Approximate values: calculated results with some random noise added.

In the approximate r²SCAN description of vacancy-assisted diffusion of substitutional chromium on iridium sites in iridium (Ir) (Fm3̄m, No. 225, fcc), the diffusion activation energy is 4.5 eV.
What does approximate r2SCAN+rVV10 give for the ideal work of separation (W_sep) of orthorhombic AgCuS(010) on tetragonal CuBS₂(110)? 0.4 J/m².
Note on F on O's site next to interstitial H in HfZrO4 (Pc, an ordered alloy): metastable Ec − ε(-1/-2) with approximate HSE is about 0.64 eV.
Approximate HSE ΔE_seg (GaSb bulk → interface) for the Te-on-Sb substitutional defect at the interface of InAs on (001)-oriented GaSb (1.33×10¹⁴ per cm²): about -0.16 eV.
In approximate HSE, the relative solute energy in bulk Si₀.₅Ge₀.₅ (solute in bulk Si taken as zero) associated with Ga in place of Ge or Si at the interface of Si0.5Ge0.5 on Si(001) (1.69×10¹⁴ per cm²) (remark: the alloy is an ordered stand-in) is about -0.4 eV.
Approximate r²SCAN energy barrier for three-dimensional migration for vacancy-assisted diffusion of substitutional zirconium on titanium sites in titanium carbide (TiC) (Fm3̄m, No. 225, rock-salt) (remark: The C atoms round a vacancy of Ti can bond to each other in many ways, of which a search meets only some): about 5.45 eV.
For the Ba_Hf–Hᵢ complex in m-hafnium oxide (remark: the host may rearrange around Ba_Hf–H_i(+1)), the metastable donor ionization energy (+1/0) at the approximate HSE level of theory is about 4.06 eV.
System: the B_Si defect in low quartz (silica); functional: approximate r²SCAN; acceptor ionization energy (0/-1): 1.36 eV.
We consider the InₓAl₁₋ₓSb (x = 0.25)/InAs₁₋ₓPₓ (x = 0.0625) interface, (001) orientation, at the in-plane lattice constant of AlSb, for which the approximate HSE06 with spin–orbit coupling CBM of the second layer relative to the first layer is -1.38 eV.
We consider Gaᵢ diffusion in yttrium fluoride (YF₃) (Pnma, No. 62, orthorhombic, triply positive), for which the approximate r²SCAN 3D migration energy Em (upper bound) is 2.6 eV.
The table lists the approximate HSE energy barrier for three-dimensional migration for Fᵢ diffusion in magnesium oxide (MgO) (Fm3̄m, No. 225, rock-salt, singly positive) (remark: At the highest saddle the closed shell isn't the lowest electronic state) as about 3.27 eV.
The approximate r2SCAN+rVV10 with HSE06 band edges result for the VBM of the film relative to the substrate of Fm-3m LaN(100) on F-43m GaAs(100) is -0.38 eV.
